Estimates for ideal, clean interfaces

ML-r2SCAN+rVV10 gives HgPo(100) grown on K2UO4(001) (remark: this method failed a lab check: work of separation) a work of separation of 0.44 J/m².
ML-r2SCAN+rVV10 predicts that the Be(0001)/NbC(110) (rock salt type) interface (remark: this method has passed no lab check, and failed one on pairs that react) has a work of separation of 3.77 J/m².
ML-r2SCAN+rVV10 gives Fm-3m Cu(100) on Pa-3 RuTe2(110) (remark: this method failed a lab check: work of separation) a work of separation of 2.01 J/m².
ML-r2SCAN+rVV10 gives Ce(001) on YAlO3(001) (orthorhombic perovskite structure) (remark: this method failed a lab check: a work of adhesion's change between two substrates) a work of separation of 1.94 J/m².
ML-r2SCAN+rVV10 predicts that Cmcm Nb2B3(010) on Fm-3m NaF(100) (remark: this method failed a lab check: work of separation) has a work of separation of 1.14 J/m².
ML-r2SCAN+rVV10 predicts that Mn5Ge3(10-10) grown on PdCu3(110) has a work of separation of 2.88 J/m².
ML-r2SCAN+rVV10 predicts that CoPt(001) grown on Pd7Se2(10-1) has a work of separation of 3.62 J/m².
ML-r2SCAN+rVV10 predicts that the CuZn(110)/LaInO3(100) (orthorhombic perovskite type) interface (remark: this method failed a lab check: a work of adhesion's change between two substrates) has a work of separation of 1.23 J/m².
ML-r2SCAN+rVV10 predicts that Au(100) grown on Cu3Sn(001) has a work of separation of 2.15 J/m².
ML-r2SCAN+rVV10 predicts that P4132 Ta3Al2C(110) on Pm-3n W(110) has a work of separation of 5.58 J/m².
ML-r2SCAN+rVV10 predicts that R-3m Bi(01-12) on R-3m BaNiF6(11-20) (remark: this method failed a lab check: work of separation) has a work of separation of 0.89 J/m².
ML-r2SCAN+rVV10 gives LaSn3(100) grown on Pt(111) a work of separation of 3.48 J/m².
ML-r2SCAN+rVV10 predicts that YB2(10-11) grown on Ca2ZnN2(110) (remark: this method failed a lab check: work of separation) has a work of separation of 1.89 J/m².
ML-r2SCAN+rVV10 gives LaRh2(110) grown on Ba3In2O6(001) (remark: this method failed a lab check: work of separation) a work of separation of 1.41 J/m².
ML-r2SCAN+rVV10 predicts that Ta2C(01-11) grown on SrMg2Sb2(0001) (remark: this method failed a lab check: work of separation) has a work of separation of 1.58 J/m².
ML-r2SCAN+rVV10 predicts that P4/mmm TaRu(110) on I41/amd Sn(110) has a work of separation of 2.99 J/m².
ML-r2SCAN+rVV10 predicts that TiC(100) grown on AlB2(10-12) has a work of separation of 3.17 J/m².
ML-r2SCAN+rVV10 gives UO2F2(0001) grown on Ar(111) a work of separation of 0.13 J/m².
ML-r2SCAN+rVV10 gives NbP(001) grown on Cu2HgGeS4(001) (remark: this method failed a lab check: work of separation) a work of separation of 2.51 J/m².
ML-r2SCAN+rVV10 predicts that I-4 Zr3Te(110) on C2/c SrGa4O7(110) (remark: this method failed a lab check: work of separation) has a work of separation of 2.62 J/m².
ML-r2SCAN+rVV10 predicts that Pmc21 InGaN2(010) [wurtzite (10-10)] on P21/c SrNb2O6(101) has a work of separation of 1.59 J/m².
ML-r2SCAN+rVV10 gives P63/mmc Ta4AlC3(0001) on P6222 NbGe2(10-10) a work of separation of 3.94 J/m².
ML-r2SCAN+rVV10 predicts that R-3m KSmS2(0001) on P-421m BaSe3(101) has a work of separation of 0.49 J/m².
ML-r2SCAN+rVV10 predicts that Li(100) grown on Y5Ge3(10-10) has a work of separation of 1.48 J/m².